Rough figures, taken from calculations and perturbed at random.

For diffusion of interstitial Cl in zincblende zinc sulfide (1+ charge state), approximate hybrid DFT (HSE06) gives the 3D migration barrier as 1.2 eV.
With exchange and correlation described by approximate DFT (r2SCAN), the binding energy of the solute-vacancy pair (positive when bound) for vacancy-assisted diffusion of substitutional Mn on Ru sites in hcp ruthenium is 0.1 eV.
Approximate DFT (r2SCAN) puts the highest saddle-point energy for solute jumps for vacancy-assisted diffusion of substitutional Be on Ga sites in wurtzite gallium nitride (4- charge state) (remark: The guest and the vacancy have formal charges of one sign, so they may repel, and be kept together only by the definition) at about 2.19 eV.
For largely disordered CuHf on an amorphous HfO2 substrate, interfacial oxygen 2 nm⁻² (remark: a learned potential made the glass), the rigid work of separation expected from approximate DFT (r2SCAN) is 3.6 J/m2.
